# Neural-network predictions for real and hypothetical materials

formula & theory & remark & density [g cm⁻³] \\
\hline
amorphous In49Si36Ir15 oxide & ML-r²SCAN+rVV10 & a learned potential made the glass & 5.42 \\